At the ML-r²SCAN level, the intermetallic LaRhSn (10$\bar{1}$0) surface [P$\bar{6}$2m, no. 189] shows a surface energy of 1.13 J/m2.

According to ML-r²SCAN, the (211) surface of Ti2Al5Si [I41/a] has a surface energy of 1.64 J/m2.

According to ML-r²SCAN, the LiIn$_5$P$_4$Te$_2$ (11$\bar{2}$0) surface [R3m, no. 160] has a surface energy of 0.54 J/m2.

According to ML-r²SCAN, a (001) slab of AgBeAs (silver beryllium arsenide) [P4/nmm, no. 129] has a surface energy of 0.45 J/m2.

At the ML-r²SCAN level, a (0001) slab of Ti$_3$Ga$_2$N$_2$ (titanium gallium nitride) [P$\bar{3}$m1, no. 164] shows a surface energy of 1.08 J/m2.

At the ML-r²SCAN level, the (100) surface of YAl7P8 [P-4m2] shows a surface energy of 0.89 J/m2.

At the ML-PBEsol level, the intermetallic Zr$_2$NbZn$_6$ (11$\bar{2}$2) surface [P6/mmm, no. 191] shows a surface energy of 1.87 J/m2.

According to ML-r²SCAN, the (110) surface of SrMg2O3 [I4/mmm] has a surface energy of 0.90 J/m2.

At the ML-r²SCAN level, the (301) surface of NaCdPS4 [I-4] shows a surface energy of 0.28 J/m2.

According to ML-r²SCAN, the (051) orthorhombic AgBa$_3$HClF$_3$ surface [Imm2, orthorhombic] has a surface energy of 0.34 J/m2.

At the ML-r²SCAN level, the ordered Hf$_{7.5}$Ti$_{1.5}$Rh (0001) surface [P$\bar{6}$m2, no. 187] shows a surface energy of 1.99 J/m2.

According to ML-r²SCAN, the intermetallic Mn$_3$Pd$_4$Zn (105) surface [I4/mmm, no. 139] has a surface energy of 1.66 J/m2.